Task: estimate the ML-r²SCAN+rVV10 result for Sn$_4$TeGe$_4$ (I4/m).
Answer: states at the Fermi level 0.355 per eV per atom

Task: estimate the ML-r²SCAN+U result for tetragonal Mn2Y2RaO7 (I4/mmm).
Answer: states at the Fermi level 0.079 per eV per atom

Q: What does ML-DFT (r2SCAN) give for CaNbPd (P4/nmm)?
A: The states at the Fermi level is 0.621 per eV per atom.

Task: estimate the ML-DFT (r2SCAN) result for NdAu2Ni2 (I4/mmm).
Answer: states at the Fermi level 0.570 per eV per atom